Short answer: ML-estimated bandgap of Ba3Ta1.2Nb0.8CoS9 is 0.80 eV. Short answer: ML-estimated incompressibility of NaSeBr5 is 7.7 GPa. Short answer: ML-estimated bandgap of ordered CsIn0.5Ga0.5Te2 is 1.85 eV. Short answer: ML-estimated tensile modulus of ONi5 is 193 GPa. Short answer: ML-estimated Poisson's ratio of the lanthanum niobium gadolinium oxide La2NbGdO7 (Cmcm) is 0.27. Short answer: ML-estimated melting point of SrBi4 intermetallic is 790 kelvin. Short answer: ML-estimated static dielectric constant of BiNbCu0.0042Na0.0028V0.006Se4.022 is 57. Short answer: ML-estimated bandgap of the copper iridium sulfide CuIrS2 is 1.39 eV. Short answer: ML-estimated index of refraction of PrAlSb4O9 is 2.09. Short answer: ML-estimated bandgap of Sr3Ge(BiSe4)2 is 1.41 eV. Short answer: ML-estimated static dielectric constant of the cadmium antimonide CdSb2 is 39.8. Short answer: ML-estimated elastic constant C33 of Ge2S3O10 is 48.6 GPa.